{"formula": "Tl(0001) in contact with V-ended SrVO3(001)", "xc": "ML-r²SCAN+rVV10", "remark": "this method failed a lab check", "work of separation [J/m²]": 0.74}
{"formula": "Co(0001) on MgTiO3(10−14) (ilmenite structure)", "xc": "ML-r²SCAN+rVV10", "remark": "this method failed a lab check", "work of separation [J/m²]": 1.19}